crystal; method; contact potential [eV]
Cmcm Pd3S(111) on I4/mmm TaNi2(110); ML-r2SCAN+rVV10; 0.02
Pnma Pt2Ge3(100) on P6_3/mmc Nb4AlC3(0001); ML-r2SCAN+rVV10; 0.13
Pnma Nb2C(201) on Pnma PtGe(001); ML-r2SCAN+rVV10; -0.85
I4/mmm Pt2Si(112) on Fm-3m Ac(100), fit 4; ML-r2SCAN+rVV10; 2.60